A fitted model's guesses for possibly hypothetical materials (not first-principles results).

Q: What does ML-DFT (r2SCAN) give for tetragonal S4 Ti1 Y5 (I4/m)?
A: The colour CIELAB (L*) is 73.9.

Q: What does ML-DFT (r2SCAN) give for monoclinic Mn4 Sb2 Y3 (C2/m)?
A: The colour CIELAB (L*) is 71.6.

Task: estimate the ML-DFT (r2SCAN) result for NbW6Mo (I4/mmm).
Answer: colour CIELAB (L*) 79.3

Task: estimate the ML-DFT (r2SCAN) result for orthorhombic As2 B2 Zr5 (Cmce).
Answer: colour CIELAB (L*) 72.6

Q: What does ML-r2SCAN+U give for cubic Au2 Cu1 Ge1 O7 (Im-3)?
A: The colour CIELAB (L*) is 57.8.

Task: estimate the ML-DFT (r2SCAN) result for Sn4Sb2Ir4Pd3Pt3 (P3m1).
Answer: colour CIELAB (L*) 77.9

Q: What does ML-DFT (r2SCAN) give for tetragonal Ag1 Ge2 Sr1 Zn1 (I-4m2)?
A: The colour CIELAB (L*) is 72.3.

Q: What does ML-DFT (r2SCAN) give for tetragonal Hf3 Rh2 V1 (P4/mmm)?
A: The colour CIELAB (L*) is 76.8.

Q: What does ML-DFT (r2SCAN) give for tetragonal Al1 Ga7 Gd1 Ni2 (P4/n)?
A: The colour CIELAB (L*) is 82.8.

Task: estimate the ML-DFT (r2SCAN) result for tetragonal Ge4 Ir1 Pt1 (I41/a).
Answer: colour CIELAB (L*) 77.2

Task: estimate the ML-DFT (r2SCAN) result for tetragonal Co2 Ge2 Ti1 (I4/mmm).
Answer: colour CIELAB (L*) 74.0

Task: estimate the ML-DFT (r2SCAN) result for ZrYGa6 (I422).
Answer: colour CIELAB (L*) 84.4

Task: estimate the ML-DFT (r2SCAN) result for orthorhombic Cu1 La1 Pd1 Sr1 (Amm2).
Answer: colour CIELAB (L*) 74.9

Task: estimate the ML-DFT (r2SCAN) result for tetragonal Ir1 Tc8 (I4/mmm).
Answer: colour CIELAB (L*) 86.0

Q: What does ML-DFT (r2SCAN) give for hexagonal Ir5 Rb1 (P6/mmm)?
A: The colour CIELAB (L*) is 82.5.

Q: What does ML-DFT (r2SCAN) give for tetragonal Au1 B1 Ca1 Pt2 (I4mm)?
A: The colour CIELAB (L*) is 79.6.

Q: What does ML-DFT (r2SCAN) give for SrCa6La2 (C2/m)?
A: The colour CIELAB (L*) is 84.6.

Q: What does ML-DFT (r2SCAN) give for tetragonal Al4 Mg1 Sc3 (P4/mmm)?
A: The colour CIELAB (L*) is 81.4.

Q: What does ML-DFT (r2SCAN) give for monoclinic Al2 Co1 Ge2 Sn1 (Cm)?
A: The colour CIELAB (L*) is 78.7.

Task: estimate the ML-DFT (r2SCAN) result for monoclinic Ca3 Ga4 Pt4 (Pm).
Answer: colour CIELAB (L*) 79.4

Q: What does ML-DFT (r2SCAN) give for tetragonal Ca1 Pt2 Sc1 (P4/mmm)?
A: The colour CIELAB (L*) is 83.3.

Task: estimate the ML-DFT (r2SCAN) result for orthorhombic Ag1 Au2 Sn1 Y3 Zn2 (Amm2).
Answer: colour CIELAB (L*) 79.2

Q: What does ML-DFT (r2SCAN) give for orthorhombic Nb3 Rh2 W1 (Cmmm)?
A: The colour CIELAB (L*) is 84.2.

Q: What does ML-DFT (r2SCAN) give for NbPdGe (Pnma)?
A: The colour CIELAB (L*) is 76.7.

Q: What does ML-DFT (r2SCAN) give for orthorhombic C4 Ni13 Yb4 (Cmmm)?
A: The colour CIELAB (L*) is 77.0.

Q: What does ML-DFT (r2SCAN) give for cubic Mg5 Pt10 Y16 (F-43m)?
A: The colour CIELAB (L*) is 76.5.

Task: estimate the ML-DFT (r2SCAN) result for orthorhombic Am1 Ca2 Si2 (Immm).
Answer: colour CIELAB (L*) 72.1

Task: estimate the ML-DFT (r2SCAN) result for monoclinic Mo1 Pt6 V2 (C2/m).
Answer: colour CIELAB (L*) 84.5

Task: estimate the ML-DFT (r2SCAN) result for tetragonal Nb9 Ni4 P1 (I4/mcm).
Answer: colour CIELAB (L*) 81.3

Q: What does ML-DFT (r2SCAN) give for tetragonal Cr6 Fe1 Ti1 (P4/mmm)?
A: The colour CIELAB (L*) is 79.5.

Task: estimate the ML-r2SCAN+rVV10 result for tetragonal C1 Ca1 V1 (P4/nmm).
Answer: colour CIELAB (L*) 69.2

Q: What does ML-DFT (r2SCAN) give for hexagonal Mn1 Si1 Ti2 V6 Zr2 (P-6m2)?
A: The colour CIELAB (L*) is 80.1.